- Ba4VAgO3 (space group P-43m, cubic): ML-DFT (r2SCAN) estimated band gap 0.00 eV
- SrAuZn2Al (space group Imm2, orthorhombic): ML-DFT (r2SCAN) estimated band gap 0.00 eV
- V4CuIr3O16 (space group I41/amd): ML-DFT (r2SCAN) estimated band gap 0.00 eV
- LiSbF6 (lithium hexafluoroantimonate) (space group R-3, rhombohedral): ML-DFT (r2SCAN) estimated band gap 6.32 eV
- CuInZrSeS2 (space group Cmcm, orthorhombic): ML-DFT (r2SCAN) estimated band gap 0.50 eV
- YZr12In3N20 (space group P212121, orthorhombic): ML-r2SCAN+rVV10 estimated band gap 1.13 eV
- ScCd3P3 (space group P63/mmc, hexagonal): ML-r2SCAN+rVV10 estimated band gap 0.57 eV
- Mg3ZnSi4Sb4 (space group P4/nmm): ML-DFT (r2SCAN) estimated band gap 0.00 eV
- LiFe3V3AlP3 (space group Amm2, orthorhombic): ML-DFT (r2SCAN) estimated band gap 0.00 eV
- CaHf4N6 (space group Cmcm, orthorhombic): ML-DFT (r2SCAN) estimated band gap 0.93 eV
- Nb8Te4Se9S3 (space group P2/m, monoclinic): ML-r2SCAN+rVV10 estimated band gap 0.00 eV
- Cu2HgSnTeS3 (space group Cm, monoclinic): ML-r2SCANh estimated band gap 0.41 eV
- Y7Mg2FeRh6O24 (space group P4mm): ML-DFT (r2SCAN) estimated band gap 0.00 eV
- Ca5As2Te2 (space group C2/m, monoclinic): ML-DFT (r2SCAN) estimated band gap 1.56 eV
- La8SiBi5 (space group I-4): ML-r2SCAN+rVV10 estimated band gap 0.00 eV
- Zr27GeTe26 (space group P-6m2, hexagonal): ML-DFT (r2SCAN) estimated band gap 0.00 eV